Properties predicted by machine learning

We ran ML-r2SCAN+U on tetragonal Mg2Sr3Cu2Mn2O12 in I4/mmm and found that its electrical resistivity times electron mean free path (ρ·λ) for transport along the best axis is 33.7 ×10⁻¹⁶ Ω m².
We ran ML-DFT (r2SCAN) on monoclinic calcium uranium oxide Ca3UO6 in P21/c and found that its ω_max is 731 cm-1.